1. monoclinic Ag2In2ZnBe4Te6Se3 in C2, #5: ML-r2SCAN and r2SCAN+rVV10 ε∞ 7.74
2. Nb11Ti5 in Pm-3m, (110) surface: ML-r²SCAN surface formation energy 2.13 J m-2
3. NaNb0.5Ta0.5O3/BaTi0.5Hf0.5O3 heterostructure, pseudomorphic on GdScO3(001): an ML model of a dielectric-dependent hybrid + spin-orbit coupling (remark: this method failed a lab check) conduction-band edge of BaHf0.5Ti0.5O3 above that of NaTa0.5Nb0.5O3 0.60 eV
4. monoclinic Cs2TlSbMo3P6 in P2_1/c, #14: ML-r2SCAN+rVV10 estimated band gap Eg 0.29 eV